At the ML-r2SCAN level, V$_\text{W}^{0}$ in AlMoW$_{2}$ (P4$_{2}$/mmc, #131) (tungsten chemical potential at its upper limit) shows an energy of formation of 2.95 eV.
At the ML-r2SCAN level, V$_\text{B}^{0}$ in B$_{6}$Be$_{2}$O$_{11}$ (P2$_{1}$/c, #14) (boron chemical potential at its upper limit) shows an energy of formation of 10.24 eV.
At the ML-r2SCAN level, V$_\text{Cu}^{0}$ in CuGaPt$_{6}$ (P4/mmm, #123) (copper chemical potential at its upper limit) shows an energy of formation of 1.01 eV.
According to ML-r2SCAN, V$_\text{Li}^{0}$ in CrLi$_{8}$O$_{6}$ (P6$_{3}$cm, #185) (lithium chemical potential at its upper limit) has an energy of formation of 2.88 eV.
According to ML-r2SCAN, a neutral Sr vacancy in Sr2Pd3In5 (Ibam) (Sr-rich) has an energy of formation of 3.16 eV.
According to ML-r2SCAN, a neutral N vacancy in Pa5Zn6Ge4N15 (P21/c) (N-rich) has an energy of formation of 2.05 eV.
According to ML-r2SCANh, V$_\text{Te}^{0}$ in Cd$_{2}$CuGaTe$_{4}$ (I$\bar{4}$, #82) (tellurium chemical potential at its upper limit) has an energy of formation of 2.68 eV.
According to ML-r2SCAN, V$_\text{Rh}^{0}$ in Mg$_{3}$RhZn$_{8}$ (R3m, #160) (rhodium chemical potential at its upper limit) has an energy of formation of 1.96 eV.
According to ML-r2SCAN+U, V$_\text{Ca}^{0}$ in CaO$_{10}$Zr$_{4}$ (Pmm2, #25) (calcium chemical potential at its upper limit) has an energy of formation of 9.40 eV.
According to ML-r2SCAN+U, a neutral Nb vacancy in Sr3NiNb2O9 (P-3m1) (Nb-rich) has an energy of formation of 14.05 eV.
According to ML-r2SCAN+rVV10, V$_\text{Ag}^{0}$ in C$_{16}$H$_{12}$Ag$_{2}$N$_{8}$ (P$\bar{1}$, #2) (silver chemical potential at its upper limit) has an energy of formation of 1.47 eV.
According to ML-r2SCAN, a neutral Rh vacancy in RhGaGe2 (Cmcm) (Rh-rich) has an energy of formation of 2.29 eV.
At the ML-r2SCAN level, V$_\text{Mg}^{0}$ in Mg$_{3}$SeTe$_{2}$ (Cc, #9) (magnesium chemical potential at its upper limit) shows an energy of formation of 4.54 eV.
At the ML-r2SCAN level, V$_\text{O}^{0}$ in BiCa$_{3}$Mn$_{4}$O$_{12}$ (Pm, #6) (oxygen chemical potential at its upper limit) shows an energy of formation of 2.71 eV.
According to ML-r2SCAN, V$_\text{Ag}^{0}$ in Ag$_{2}$CuF$_{7}$Ga (I$\bar{4}$m2, #119) (silver chemical potential at its upper limit) has an energy of formation of 0.73 eV.
According to ML-r2SCAN, V$_\text{N}^{0}$ in BeNTi$_{3}$ (Pm$\bar{3}$m, #221) (nitrogen chemical potential at its upper limit) has an energy of formation of 4.78 eV.